These calculated values have been blurred a little, so none is exact.

Within approximate dielectric-dependent hybrid + SOC, the barrier height for holes going from the first layer to the second layer for the LaScO3/SrZrxSn1−xO3 (x = 0.25) heterojunction, (001) orientation, at the in-plane lattice constant of LaScO3 comes to about 0.81 eV.
System: AlAs0.125Sb0.875/GaSb on GaSb(001); functional: approximate HSE06 + SOC; barrier height for holes going from the first layer to the second layer: about -0.34 eV.
In approximate HSE06 + SOC, the barrier height for holes going from the first layer to the second layer associated with the InAs0.125P0.75Sb0.125/Hg0.1875Zn0.6875Mg0.125Se heterojunction, (110) orientation, at the in-plane lattice constant of InP is about 0.80 eV.
The approximate HSE06 + SOC value of the barrier height for holes going from the first layer to the second layer for the In0.6875Ga0.3125As0.25P0.75/InxAl1−xAs (x = 0.875) heterojunction, (001) orientation, at the in-plane lattice constant of InP is -0.18 eV.
